ML estimates (not first-principles results)

HfSc7Zn4In16Ag12 (P-6m2) / ML-r²SCAN / ΔEf -0.25 eV atom⁻¹
Y3In11NiSb3P12 (I-4m2) / ML-r2SCAN+rVV10 / ΔEf -0.50 eV atom⁻¹
MnGaAl (Amm2) / ML-r²SCAN / ΔEf -0.19 eV atom⁻¹
Lu2Zn2Sr (P63/mmc) / ML-r²SCAN / ΔEf -0.19 eV atom⁻¹
Hg3(SO4)2(OH)2·H2O (C2/c) / ML-r2SCAN+rVV10 / ΔEf -1.08 eV atom⁻¹
Ag2Cr2USe6 (C2/m) / ML-r²SCAN / ΔEf -0.82 eV atom⁻¹
Zr2Co3Cu (P63/mmc) / ML-r²SCAN / ΔEf -0.18 eV atom⁻¹
Sr2CaTi4Nb3 (P-4m2) / ML-r²SCAN / ΔEf 0.24 eV atom⁻¹